{"formula": "La6Ir2O", "sg": "P21/c, no. 14", "case": "(110) surface", "xc": "ML-r²SCAN+rVV10", "work function [eV]": 2.73}
{"formula": "Sc2As", "sg": "P-3m1, no. 164", "xc": "ML-DFT-HSE06", "predicted band gap [eV]": 0.00}